Estimates, from a fitted model

Columns: ML-estimated Debye temperature [kelvins]; ML-estimated shear modulus [GPa]; ML-estimated enthalpy of formation [eV/atom]; ML-estimated total thermal conductivity [W/(m K)]; ML-estimated volume per atom [Å³]
LaCoGe2 = 331, 48.8, -0.67, 16, 19.3
BiAl₂₀Mo₄ = 443, 71, -0.19, 11, 16.4
Ca5In4O4S7 = 286, 28.9, -1.97, 2.0, 20
CoZrC₂ = 653, 130, -0.49, 20, 10.7
Ba₂Si₂Sb₂OF₂ = 218, 22.7, -2.11, 1.7, 24
La3Ge = 186, 23.8, -0.56, 7.2, 31
Sr₄N₅ = 320, 30.3, -0.67, 2.4, 19.2
Nd2Mo3Si5 = 409, 83, -0.63, 9, 17.4
NiGeO3 = 607, 95, -1.72, 10, 9.8
Eu0.9Ca0.1 = 123, 8.7, -0.10, 1.1, 46
CuZn₀.₆Mg₁.₄GaO₄ = 497, 57, -2.17, 5.1, 11.3
Ga₈Fe₄Ho = 365, 63, -0.32, 10, 15.0
Ni₂CuSe₂ = 257, 32.1, -0.30, 12, 15.6
V₀.₄Mo₀.₆ = 422, 87, -0.11, 100, 14.8
NP (Pnma) = 525, 54, -0.03, 45, 13.2
Ba₂ScCu₄O₈ = 356, 45.4, -1.95, 3.3, 13.1